{"compound": "LiOH·H2O(100)", "space_group": "No. 12", "system": "from the bulk band edges", "method": "ML-r²SCAN", "ionization potential [eV]": 5.69}